Estimated by a model fitted to DFT

At the ML-HSE06 level, a vacancy of Hf next to interstitial O in monoclinic HfO2 shows a binding energy associated with v_Hf(0) + O_i(0) → v_Hf–O_i(0) of 1.94 eV.